Surrogate-model predictions

With surrogate HSE06, we obtain for a nearest-neighbor pair of a copper atom at an interstitial site and manganese at a hafnium site in monoclinic HfO2 a binding energy (positive if they attract) (Fermi level at the conduction band's bottom) of 0.11 eV.

With ML-HSE06, we obtain for the Cu_i-H_i pair in sapphire (Al2O3) a binding energy (positive if they attract) (Cu_i(+1) + H_i(-1) → Cu_i–H_i(0)) of 1.27 eV.

With estimated HSE06, we obtain for a complex of a Ga_Zr substitution and Mo on the Zr site in monoclinic ZrO2 a neutral complex dissociation energy of 2.87 eV.

Calculations on B on Si's site next to Mg on Si's site in 4H-SiC with ML-predicted HSE06 yield an association energy for B_Si(-1) + Mg_Si(+1) → B_Si–Mg_Si(0) of 0.87 eV.

With ML-HSE06, we obtain for an extra, interstitial gallium atom beside a niobium atom occupying a gallium site in wurtzite GaN in P63mc a binding energy for all-neutral constituents of 1.57 eV.